Estimates for ideal, clean interfaces

ML-estimated r2SCAN+rVV10 gives TiGe2(001) covered by Ni3Ge(111) a work of separation of 3.9 J/m².
ML-estimated r2SCAN+rVV10 predicts that AgCl(100) covered by Yb(111) (remark: this method failed a lab check: work of separation) has a work of separation of 1.64 J/m².
ML-estimated r2SCAN+rVV10 gives VH2(111) covered by YPt3(110) a work of separation of 3.07 J/m².
ML-estimated r2SCAN+rVV10 predicts that P63/mmc Mg(10-11) on P63/mmc CuAlO2(11-20) (remark: this method failed a lab check: work of separation) has a work of separation of 1.2 J/m².